Rough figures, taken from calculations and perturbed at random

approximate HSE06 predicts that the Al_Ga-Mg_Ga pair in wurtzite GaN has a binding energy (Fermi level at mid-gap) of 0.31 eV.
approximate HSE06 gives the S_N-H_i pair in c-BN a binding energy (Fermi level at mid-gap) of -0.64 eV.
approximate HSE06 predicts that the nearest-neighbour configuration of Y occupying one Zr site and one H atom in an interstitial position in HfZrO4 (space group Pc) (an ordered alloy) has an energy released by the reaction Y_Zr(-1) + H_i(+1) → Y_Zr–H_i(0) of 0.2 eV.
approximate HSE06 predicts that interstitial Ni paired with substitutional In on the Si site at nearest-neighbour distance in diamond cubic Si (space group Fd-3m) has an energy gain upon In_Si(0) + Ni_i(0) + h⁺ → In_Si–Ni_i(+1) of 0.28 eV.
approximate HSE06 predicts that a single H interstitial and N occupying one O site on neighbouring sites in monoclinic ZrO2 (space group P21/c) has a neutral-state association energy of 4.59 eV.
approximate HSE06 predicts that a Si atom occupying a Hf site beside La replacing a Hf atom in HfO2 (space group Pca21) has a fixed-charge binding energy (q = 0) of 0.73 eV.
approximate HSE06 predicts that one Ga atom in place of a host Al atom immediately neighbouring interstitial H in w-AlN has a reaction energy gain for Ga_Al(0) + H_i(-1) → Ga_Al–H_i(-1) of 0.23 eV.